# Properties predicted by machine learning for possibly hypothetical materials (not calculations)

At the ML-r2SCAN+rVV10 level, Ba3GeO (space group Im-3) shows an estimated Eg of 0.10 eV.
At the ML-r2SCAN+rVV10 level, tin zinc tungsten oxide glass (Sn0.58Zn0.33W0.09O1.76) (remark: a learned potential made the glass) shows a Young's modulus of 110 GPa.
According to ML-GGA-PBEsol, Ti2RuO (space group C2/m) has a G of 94 GPa.
According to ML-r²SCAN, crystalline W3Ta deposited on amorphous zirconia, interfacial oxygen 7 nm⁻² (remark: a learned potential made the glass; this method failed a lab check) has an effective work function (EWF) of 4.10 eV.